ML-r2SCAN+U+rVV10 gives Rb₂NiI₅ [I4mm, tetragonal] a ρλ along the worst axis of 466 ×10⁻¹⁶ Ω m².